Estimates from a network trained on simulations (not calculations):

Formula; Space group; Method; Absorptive part ε2 of the interband dielectric function averaged from 800 to 2500 nm
ScZn3; Pnma, orthorhombic; ML-r2SCAN meta-GGA; 40.6
Mg2Zr2CuGaAu2; P-4m2; ML-r2SCAN meta-GGA; 30.3
ordered Ga6Ag9Sn0.5Ge1.5; Pm, monoclinic; ML-r2SCAN meta-GGA; 70.1
TiSi2AgPdPt7; Pmma, orthorhombic; ML-r2SCAN meta-GGA; 44.6
ScSn5Sb4; C2/m, monoclinic; ML-r2SCAN meta-GGA; 63.3
Re12PtZn3; Pmmm, orthorhombic; ML-r2SCAN meta-GGA; 59.7
Fe2Pd5In; I4/mmm; ML-r2SCAN meta-GGA; 46.4
YNb2SnC; P4/mmm; ML-r2SCAN meta-GGA; 28.4
Nb10Fe6Mo9O30; P222_1, orthorhombic; ML-r2SCAN meta-GGA; 9.3
Ca2Zn8SbPd3Pt3; Amm2; ML-r2SCAN meta-GGA; 45.4
NbFe2Rh3; P-62m, hexagonal; ML-r2SCAN meta-GGA; 44.8
CoYTe; Pmn2_1, orthorhombic; ML-r2SCAN meta-GGA; 14.9
MgPd2Ti3; P4/mmm, tetragonal; ML-r2SCAN meta-GGA; 41.0
Nd5Co2B6; R-3m, rhombohedral; ML-r2SCAN meta-GGA; 25.8
Sr5La2Al5In2; C2/m, monoclinic; ML-r2SCAN meta-GGA; 29.4
Y3Zr2Al9; Immm; ML-r2SCAN meta-GGA; 32.5
Sr2FeAuN; P4/mmm, tetragonal; ML-r2SCAN meta-GGA; 15.4
HfRu3; Cmcm, orthorhombic; ML-r2SCAN meta-GGA; 62.6
C3Ni4Si2; P3m1, trigonal; ML-r2SCAN meta-GGA; 26.1
CaAu4In2Zn; R-3m, rhombohedral; ML-r2SCAN meta-GGA; 45.2
VNiIr4; P6/mmm; ML-r2SCAN meta-GGA; 78.8
N6AgIn2; P-62m, hexagonal; ML-r2SCAN meta-GGA; 10.0
YMgAgAl; F-43m, cubic; ML-r2SCAN meta-GGA; 19.2
La2VNi9; P4/mmm, tetragonal; ML-r2SCAN meta-GGA; 40.6